Estimates, from a fitted model

# ML-estimated band gap energy [electron-volts]
OsBr$_2$O 1.0
Mn$_{0.1}$Fe$_{1.9}$O$_3$ 2.1
Zn$_3$Ti$_2$O$_5$F$_4$ 3.8
Mg$_{0.18}$Zn$_{0.82}$Ga$_2$O$_4$ 4.6
Sr(HgN)2 0.9
ClFeS$_2$Sb 1.3
Cs$_2$Na$_4$Zn$_2$SeBr$_{14}$ 2.9
KSnLaS$_4$ 2.7
Br$_6$Pb$_4$S$_{0.05}$Se$_{0.95}$ 2.6
BaHgGeS$_4$ 3.1
YAlS$_{0.25}$Te$_{0.75}$O$_6$ 5.1
Mn(AsSe$_2$)$_2$ 1.1
AgCr$_{0.95}$Bi$_{0.05}$SnS$_4$ 1.1
Pna21 Pr3NbS3O4 2.2
La$_3$TaO$_7$ 4.3
CeOAsS$_2$ 1.5